Output of a DFT surrogate for materials that may not exist (not calculations)

* Ba-Au-Al compound Ba3Au2Al2 (space group #12): ML-HSE06 hybrid DFT predicted VBM–CBM gap 0.0 eV
* Cs2SnPo3As2O14 (space group P-3): ML-HSE06 hybrid DFT predicted VBM–CBM gap 3.8 eV
* CdCaPo2 (space group #122): ML-HSE06 with spin-orbit coupling predicted VBM–CBM gap 1.2 eV
* Se2H4K2N8O2 (space group P21/c): ML-HSE06 hybrid DFT predicted VBM–CBM gap 5.0 eV
* strontium manganese cobalt oxide SrMnCoO6 (space group #149): ML-HSE06 hybrid DFT predicted VBM–CBM gap 2.0 eV
* NaAgB2F8 (space group #164): ML-HSE06 hybrid DFT predicted VBM–CBM gap 6.1 eV
* GeTa2O6 (space group #9): ML-DD-r²SCANH with spin-orbit coupling predicted VBM–CBM gap 3.9 eV
* Si4B12O13 (space group #164): ML-HSE06 hybrid DFT predicted VBM–CBM gap 2.9 eV
* C15H8O7S (space group #2): ML-HSE06 hybrid DFT predicted VBM–CBM gap 3.1 eV
* magnesium zinc oxide MgZn2O3 (space group #36): ML-G0W0 with spin-orbit coupling predicted VBM–CBM gap 4.1 eV
* VNbAl4Li2N8 (space group #4): ML-HSE06 hybrid DFT predicted VBM–CBM gap 3.6 eV
* yttrium bismuth gold silicide Y2BiAu4Si3 (space group #115): ML-HSE06 hybrid DFT predicted VBM–CBM gap 0.0 eV
* Na-Gd-Bi compound NaGdBi (space group #139): ML-HSE06 hybrid DFT predicted VBM–CBM gap 0.0 eV
* Ag3OsBr2H6 (space group C2/m): ML-HSE06 hybrid DFT predicted VBM–CBM gap 2.4 eV
* TiFe6Ag3Pd3S16 (space group P-3m1): ML-HSE06 hybrid DFT predicted VBM–CBM gap 0.0 eV
* yttrium aluminum selenide Y4AlSe3 (space group #38): ML-HSE06 hybrid DFT predicted VBM–CBM gap 0.0 eV